Predictions of a model fitted to DFT for real and hypothetical materials (not calculations).

[ML-r2SCAN meta-GGA] CsHgRhF6 (space group P312): electron effective mass m* = 1.18 m0
[ML-r2SCAN meta-GGA] BaCuGaF6 (space group C2): electron effective mass m* = 0.63 m0
[ML-r²SCAN+rVV10] LaCuNiTe3 (space group P2_12_12_1): electron effective mass m* = 0.87 m0
[ML-r2SCAN meta-GGA] FeNi2Se3O6 (space group P-1): electron effective mass m* = 3.8 m0
[ML-r²SCAN+rVV10] AgBiPdSe3 (space group P2_12_12_1): electron effective mass m* = 0.50 m0
[ML-r²SCAN+rVV10] Sc2BiI6Cl3 (space group P6_3/m): electron effective mass m* = 3.2 m0
[ML-r²SCAN+U] K3WF6 (space group C2/m): electron effective mass m* = 0.57 m0
[ML-r²SCAN+rVV10] Rb2GdHf2ScWO11 (space group Pbcn): electron effective mass m* = 2.06 m0
[ML-r²SCAN+rVV10] C16H8Cl2W2O2Ti2 (space group P2_1/c): electron effective mass m* = 5.3 m0
[ML-HSE06 with spin-orbit coupling where it matters, over all directions] Sr4ZnO5 (space group Immm): electron effective mass m* = 0.42 m0
[ML-r²SCAN+U] Ni2MnSbO6 (space group P1): electron effective mass m* = 3.4 m0
[ML-r2SCAN meta-GGA] KB5O7(OH)2 (space group P2_1/c): electron effective mass m* = 0.61 m0